Properties predicted by machine learning (not first-principles results):

[ML-BEEF-vdW, on RPBE's structures] NbTiN₂ [P4/mmm, no. 123], (110) surface plane: E_ads of N₂ (BEEF-vdW) = 0.39 eV
[ML-BEEF-vdW, on RPBE's structures] Sc₃Cu₂Zn [P3̄m1, no. 164], (101̄2) surface plane: H adsorption energy (BEEF-vdW) = -0.78 eV